Machine-learning estimates, not calculations

ML-predicted r2SCAN+rVV10 run on Sn (110) (I41/amd)/NbRuSb (110) (F-43m) (remark: this method failed a lab check: work of separation) finished: work of separation = 2.18 J m⁻²